ML-r²SCAN+U+rVV10 gives Zn<sub>2</sub>O(CN<sub>2</sub>) (Pmn2<sub>1</sub>, No. 31) a hole effective mass m<sub>p</sub>* of 1.5 m₀.
ML-r²SCAN+rVV10 predicts that LaSnBi3 (Pbcm) has a free-carrier plasma frequency of 4.1 eV.
ML-r²SCAN+rVV10 with HSE06 band edges gives monolayer ZrSe2 on Ir(111) (remark: this method failed a lab check) a Φ<sub>Bn</sub> of 0.5 eV.
ML-r²SCAN+rVV10 gives Y<sub>2</sub>Zr<sub>3</sub>Te<sub>6</sub> (P-31m, No. 162) a formation energy of -1.2 eV per atom.
ML-DFT-r2SCAN gives Ti9Sn2Si2C6 (R-3m) a G-modulus of 121 GPa.
ML-r²SCAN with hybrid band edges predicts that Hf<sub>0.7</sub>Al<sub>0.3</sub>O<sub>1.35</sub>N<sub>0.34</sub>/1L WSe<sub>2</sub> (remark: a learned potential made the glass; this method failed a lab check) has a conduction band offset (insulator relative to the semiconductor) of 1.4 eV.
ML-r²SCAN+rVV10 predicts that amorphous GeSiSeS (atomic ratio Ge:Si:Se:S = 21:13:36:30) (remark: a learned potential made the glass) has a density of 3.2 g/cm3.
ML-r²SCAN with HSE06 band edges predicts that a Zn-site vacancy in SrZnAsF (P4/nmm, No. 129) (remark: further charges may be stable) has a (0/1-) charge transition level above the VBM of 0.0 eV.
ML-DFT-r2SCAN gives a neutral Cr-site vacancy in Mo<sub>3</sub>CrC<sub>3</sub> (P-6, No. 174) (Cr-rich) a defect formation energy of 1.8 eV.
ML-r²SCAN+rVV10 gives amorphous As51Sn42Si4W3 oxide (remark: a learned potential made the glass) a Young modulus of 69 GPa.
ML-DFT-r2SCAN gives Fe3Os on amorphous SiO2 (remark: a learned potential made the glass) an ideal work of separation with unrelaxed surfaces of 1.3 J m-2.
ML-DFT-r2SCAN predicts that Zr<sub>2</sub>AlN (Pmmn, No. 59) has a G-modulus of 86 GPa.